Approximate values from a learned model for possibly hypothetical materials:

Calculations on Sm10La3As8O10 in I4/m with ML-r2SCAN meta-GGA yield a B_0 of 84 GPa.
With ML-r²SCAN with HSE06's shift, we obtain for amorphous Hf43Mo37La14Ta6 oxide (remark: a learned potential made the glass; this method failed a lab check) a predicted optical gap E_opt from Tauc extrapolation of 4.11 eV.
With ML-r2SCAN meta-GGA, we obtain for a (0001) slab of rhombohedral LiSmTe2 in R-3m (remark: 4f levels left out) an ionisation energy of 4.46 eV.
With ML-r2SCAN meta-GGA, we obtain for triclinic SrGe2O5 in P-1 an ion-clamped dielectric constant of 3.56.